Machine-learning estimates, not calculations

cubic Sc₂O₃ [Ia-3], substitutional calcium on the scandium site neighboring a vacant oxygen site / estimated HSE06 / pair binding energy for (Ca(Sc)–Vac(O))′ from Ca(Sc)′ + Vac(O)× (energy released on pairing) 0.01 eV
beta-Si₃N₄, vanadium in an interstitial position neighboring vanadium in an interstitial position / surrogate HSE06 / pair binding energy for Fermi level at the conduction band minimum (energy released on pairing) 0.99 eV
HfZrO₄ [Pc], substitutional carbon on the oxygen site neighboring substitutional manganese on the zirconium site, modeled as an ordered alloy / ML-predicted HSE06 / pair binding energy for (C(O)–Mn(Zr))× from C(O)•• + Mn(Zr)′′ (energy released on pairing) 2.42 eV
alpha-quartz SiO2 [P3221], Lu on Si's site next to a vacancy of Si / ML-HSE06 / pair binding energy for (Lu(Si)–Vac(Si))′′′′′ from Lu(Si)′ + Vac(Si)′′′′ (energy released on pairing) -1.03 eV
m-HfO₂, substitutional barium on the hafnium site neighboring a vacant hafnium site / surrogate HSE06 / pair binding energy for (Ba(Hf)–Vac(Hf))′′′′ from Ba(Hf)′′ + Vac(Hf)′′ (energy released on pairing) 1.51 eV
zircon-type ZrSiO₄, substitutional nitrogen on the oxygen site neighboring substitutional tin on the zirconium site / ML-predicted HSE06 / pair binding energy for Fermi level at the valence band maximum (energy released on pairing) 0.09 eV
corundum (Al₂O₃), copper in an interstitial position neighboring the oxygen self-interstitial / ML-predicted HSE06 / pair binding energy for (Cuᵢ–Oᵢ)• from Cuᵢ• + Oᵢ× (energy released on pairing) 0.6 eV
beta-Ga2O3 [C2/m], interstitial Ga next to interstitial vanadium (V, which isn't a vacancy) / ML-HSE06 / pair binding energy for (Gaᵢ–vanadiumᵢ)•••••• from Gaᵢ••• + vanadiumᵢ••• (energy released on pairing) -1.92 eV